Predictions of a model fitted to DFT for real and hypothetical materials (not first-principles results).

Crystal, Space group, Functional, Ideal PCE at 0.5 μm absorber thickness (direct transitions only) [%]
AgCaSF, "Ibam, orthorhombic", ML-r²SCAN+rVV10 shifted to the HSE06 gap, 8
CdRb11Sb9, "Iba2, orthorhombic", ML-r²SCAN+rVV10 shifted to the HSE06 gap, 27